Machine-learning estimates for possibly hypothetical materials (not calculations).

crystal & symmetry & case & functional & remark & formation energy with Fermi level in mid gap [eV] \\
\hline
Ca$_{4}$S$_{5}$Zn & R3m, #160 & antisite sulfur on the zinc sublattice, optimal growth conditions for forming the defect & ML-r2SCAN with HSE06 band edges & further charges may be stable & 1.13 \\